Surrogate-model predictions

ML-r2SCAN+rVV10 predicts that Ir3Si(101) on a La2BiO2(103) substrate has a work of separation of 2.15 J/m².